Predictions of a model fitted to DFT for possibly hypothetical materials (not first-principles results):

| formula | symmetry | method | predicted band gap [eV] |
|---|---|---|---|
| CaSn3S4 | No. 11 | ML-HSE06+D3 | 0.91 |
| CaYb2Te4 | No. 82 | ML-HSE06 hybrid DFT | 0.40 |
| CoSi3Mo4Pb8O24 | No. 143 | ML-HSE06 hybrid DFT | 2.02 |
| V(AsO4)F | No. 15 | ML-HSE06 hybrid DFT | 3.04 |
| Li5YSn2Se3S5 | No. 160 | ML-GW (G0W0 from r2SCAN) | 2.13 |
| Ca2O(SO4) | No. 2 | ML-HSE06 hybrid DFT | 5.62 |
| ordered Sr0.5Ca1.5MgO3 | No. 12 | ML-HSE06 hybrid DFT | 5.44 |
| ZnGa5Cu5S11 | No. 8 | ML-GW (G0W0 from HSE06) | 1.89 |
| NiMoPoO6 | P21212 | ML-HSE06 hybrid DFT | 3.36 |
| ordered Hf2.5Ti8.5SbTe24 | No. 1 | ML-HSE06 hybrid DFT | 0.00 |
| SrCeMnCrO6 | P21 | ML-HSE06 hybrid DFT | 2.01 |
| Li5HfTa6O12F3 | P-6c2 | ML-HSE06 hybrid DFT | 2.24 |